Estimates, from a fitted model

# ML-estimated band gap [eV]
Ca₅Ti₃F₁₉.₈O₂.₂ (space group P2₁2₁2) = 4.98
BaMnTe2 = 1.65
PdAu6Se10 = 0.81
AlPO₃.₈₄S₀.₁₆ = 7.44
Tb₀.₁Nd₀.₉N = 1.30
Pb₀.₉Sr₀.₁Se (space group Fm3̄m) = 0.42
Ca₃Nd₃Al₂Cl₃O₉ = 5.50
Ba₃In₂P₄ = 1.34